glassy Ge57Te43 by ML-r2SCAN+D3 (remark: a learned potential made the glass) => ΔE_f 0.07 eV/atom
glassy Si11Ga8Te62Se19 by ML-r2SCAN+D3 (remark: a learned potential made the glass) => ΔE_f -0.09 eV/atom
glassy Ga4Si6Se70S20 by ML-r2SCAN+D3 (remark: a learned potential made the glass) => ΔE_f -0.06 eV/atom
glassy Si0.68Ta0.2Al0.12O1.173N0.578 by ML-DFT-r2SCAN (remark: a learned potential made the glass) => ΔE_f -2.21 eV/atom
amorphous Al40Si31Mg29 oxide by ML-DFT-r2SCAN (remark: a learned potential made the glass) => ΔE_f -3.00 eV/atom
glassy 26.2Ta2O5–51.1SiO2–15.6Al2O3–7.1TiO2 (mol%) by ML-DFT-r2SCAN (remark: a learned potential made the glass) => ΔE_f -2.97 eV/atom
glassy 53.8SiO2–17Sc2O3–29.2MgO (mol%) by ML-DFT-r2SCAN (remark: a learned potential made the glass) => ΔE_f -3.15 eV/atom
glassy Sb30Ga7Si63 by ML-r2SCAN+D3 (remark: a learned potential made the glass) => ΔE_f -0.19 eV/atom
glassy Ge26Se74 by ML-r2SCAN+D3 (remark: a learned potential made the glass) => ΔE_f -0.13 eV/atom
amorphous Al62Pd32Y6 oxide by ML-DFT-r2SCAN (remark: a learned potential made the glass) => ΔE_f -2.60 eV/atom
glassy Si0.85Sc0.15O1.757N0.112 by ML-DFT-r2SCAN (remark: a learned potential made the glass) => ΔE_f -2.87 eV/atom
glassy Si19Te81 by ML-r2SCAN+D3 (remark: a learned potential made the glass) => ΔE_f 0.06 eV/atom